Approximate values from a learned model for known or invented materials (not first-principles results):

R-3m HgIn(01-12) on P2/c GdTaO4(11-1)
functional: ML-r²SCAN+rVV10
remark: this method failed a lab check
work of separation: 0.51 J/m²

Sr$_{6}$Si$_{2}$OS (P2$_{1}$/c, #14)
functional: ML-r²SCAN+rVV10
formation energy: -1.37 eV/atom

Li2Mn9GeO12 (R3)
functional: ML-r²SCAN+U
bulk modulus: 114 GPa

Cs$_{4}$NpF$_{10}$ (P2$_{1}$/c, #14)
functional: ML-HSE
electronic permittivity: 2.25

CaV2S6 (C2/m)
functional: ML-r²SCAN+U
shear modulus: 13.2 GPa

LiLa$_{2}$PtO$_{6}$ (P2$_{1}$/c, #14), (001) surface
functional: ML-r²SCAN
work function: 3.96 eV

V(110) on HfSiO4(100) (zircon structure)
functional: ML-r²SCAN+rVV10 with HSE06 band edges
electron barrier: 2.39 eV

Bi$_{5}$CuSe$_{8}$ (C2, #5)
functional: ML-r²SCAN+rVV10
shear modulus: 17.4 GPa

amorphous yttrium silicon oxynitride (Y$_{0.71}$Si$_{0.29}$O$_{1.525}$N$_{0.08}$)
functional: ML-HSE
remark: a learned potential made the glass
predicted gap with tail states: 4.81 eV

Y$_{3}$AlO$_{6}$ (Cmc2$_{1}$, #36), H interstitial
functional: an ML model of the study of a defect (r²SCAN, against HSE06's band edges)
remark: further charges may be stable
defect's formation energy in mid-gap, under the growth that favours it: 1.36 eV

Os(0001) bonded to brookite-structured TiO$_{2}$(001)
functional: ML-r²SCAN+rVV10 with HSE06 band edges
electron barrier: 0.83 eV

Hf$_{4}$Ti$_{15}$N$_{20}$ (P$\bar{3}$m1, #164)
functional: ML-r²SCAN
formation energy: -1.88 eV/atom